These calculated values have been blurred a little, so none is exact.

For the Ge/Si(001) heterostructure with an interfacial Ge or Si atom replaced by Ga (1.69×10¹⁴/cm²), approximate hybrid DFT (HSE06) gives the energy at the substitutional site in the second Ge atomic layer relative to the main interface site as -0.01 eV.
Result for Tl in place of Ge or Si at the interface of Ge on Si(111) (1.95×10¹⁴ per cm²), approximate DFT (r2SCAN) level, energy at the substitutional site in the sixth Si atomic layer relative to the main interface site: about 0.31 eV.
For interfacial As-site C in the In$_{0.25}$Ga$_{0.75}$As/GaAs(001) heterostructure (1.56×10¹⁴/cm²), we find the approximate hybrid DFT (HSE06) energy at the As site in bulk In$_{0.25}$Ga$_{0.75}$As relative to the main interface site to be 0.0 eV.
At the approximate DFT (r2SCAN) level, the E(As site, GaAs atomic layer 3) − E(main interface site) for interfacial As-site Bi in the AlAs/GaAs(001) heterostructure (1.56×10¹⁴/cm²) is about -0.03 eV.
Result for the Ge/Si(110) heterostructure with an interfacial Ge or Si atom replaced by Ga (1.59×10¹⁴/cm²), approximate hybrid DFT (HSE06) level, total energy with the impurity replacing Si in the interior of Si minus that with it at the main interface site: 0.50 eV.
Property: E$_{rel}$ of an interstitial in bulk Si vs. the main interface site; system: Cu_i at the Ge/Si(001) heterointerface (1.69×10¹⁴/cm²) (remark: another sort of site lies lower); approximate hybrid DFT (HSE06) value: -0.1 eV.
Approximate DFT (r2SCAN) puts the ΔE vs. main interface site (Si site, atomic layer 1 of Si) for substitutional Tl on Ge or Si sites at the Si$_{0.5}$Ge$_{0.5}$/Si(110) interface (1.19×10¹⁴/cm²) (remark: the alloy is an ordered stand-in) at about 0.09 eV.
Q: What is the approximate DFT (r2SCAN) energy at the Ge site in bulk Si$_{0.5}$Ge$_{0.5}$ relative to the main interface site for Sb substituting for Ge or Si at the interface between Si$_{0.5}$Ge$_{0.5}$ and the Ge(001) substrate (1.55×10¹⁴/cm²) (remark: the alloy is an ordered stand-in)? A: about 0.0 eV.
The approximate DFT (r2SCAN) value of the energy at the substitutional site in the second Ge atomic layer relative to the main interface site for In in place of Ge at the interface of GaAs on Ge(110) (1.46×10¹⁴ per cm²) is 0.1 eV.
The short answer is that the approximate DFT (r2SCAN) energy at the substitutional site in the third Ge atomic layer relative to the main interface site for B substituting for Ge or Si at the interface between Si$_{0.5}$Ge$_{0.5}$ and the Ge(001) substrate (1.55×10¹⁴/cm²) (remark: the alloy is an ordered stand-in) is about 0.03 eV.
With approximate DFT (r2SCAN), the energy change on moving the impurity from the main interface site to the Si site in the first atomic layer of Si$_{0.75}$Ge$_{0.25}$ for Te in place of Ge or Si at the interface of Si on Si0.75Ge0.25(001) (1.66×10¹⁴ per cm²) (remark: the alloy is an ordered stand-in) is 0.0 eV.
With the approximate DFT (r2SCAN) functional, the E$_{rel}$ of an interstitial in bulk Ge vs. the main interface site for H_i at the Ge/Si$_{0.25}$Ge$_{0.75}$(001) heterointerface (1.59×10¹⁴/cm²) (remark: the alloy is an ordered stand-in) works out to 0.01 eV.
The approximate hybrid DFT (HSE06) prediction for the energy at the Ga site in bulk GaN relative to the main interface site of Mg substituting for Al or Ga at the AlN/GaN(0001) interface (2.85×10¹⁴/cm²) is about 0.12 eV.
For Pb substituting for Ge or Si at the interface between Si$_{0.5}$Ge$_{0.5}$ and the Ge(001) substrate (1.55×10¹⁴/cm²) (remark: the alloy is an ordered stand-in), approximate DFT (r2SCAN) gives the total energy with the impurity replacing Ge in the interior of Ge minus that with it at the main interface site as -0.02 eV.
Result for interfacial As-site P in the In$_{0.5}$Al$_{0.5}$As/In$_{0.5}$Ga$_{0.5}$As(001) heterostructure (1.44×10¹⁴/cm²), approximate DFT (r2SCAN) level, energy difference ΔE (As site in the 2nd In$_{0.5}$Al$_{0.5}$As atomic plane minus main interfacial site): -0.1 eV.
The energy at the Ge site in bulk Si$_{0.75}$Ge$_{0.25}$ relative to the main interface site for substitutional As on Ge or Si sites at the Si$_{0.75}$Ge$_{0.25}$/Si(110) interface (1.19×10¹⁴/cm²) (remark: the alloy is an ordered stand-in), according to approximate hybrid DFT (HSE06), is about 0.0 eV.
